A vacancy on the S sublattice in orthorhombic Mg$_2$TeS$_4$ (#43) was studied in ML-r²SCAN+rVV10 with HSE06 band edges (remark: further charges may be stable), where its (0/−) acceptor level above the valence band equals 1.50 eV. Pd5B2 on GaN(10-10) was studied in ML-r2SCAN meta-GGA, where its areal energy density of the interface equals 1.31 J m⁻².